Machine-learning estimates, not calculations

ML-r2SCAN+rVV10 gives CaMg2As2(10-11) covered by TiSe(10-10) (remark: this method failed a lab check: work of separation) a work of separation W_sep of 0.3 J/m^2.

ML-r2SCAN+rVV10 predicts that P4/nmm WO3(001) on R-3 CaMgC2O6(10-14) has a work of separation W_sep of 0.3 J/m^2.

ML-r2SCAN+rVV10 predicts that SnO(001) covered by ZrSi(010) (remark: this method failed a lab check: work of separation) has a work of separation W_sep of 1.4 J/m^2.

ML-r2SCAN+rVV10 predicts that Cr(110) covered by Au(111) has a work of separation W_sep of 3.6 J/m^2.

ML-r2SCAN+rVV10 gives P42/nmc Nb4O5(101) on P42/mnm IrO2(100) a work of separation W_sep of 3.3 J/m^2.

ML-r2SCAN+rVV10 predicts that NiSb(10-11) covered by YPt3(100) has a work of separation W_sep of 3.4 J/m^2.

ML-r2SCAN+rVV10 gives LaOF(001) covered by ZrRu(100) (remark: this method failed a lab check: work of separation) a work of separation W_sep of 1.5 J/m^2.

ML-r2SCAN+rVV10 predicts that NbP(001) covered by YMg(100) has a work of separation W_sep of 3.2 J/m^2.